Neural-network predictions for possibly hypothetical materials (not first-principles results)

Calculations on KRhVO4F (Cc) with ML-r²SCAN yield an αe of 2.79.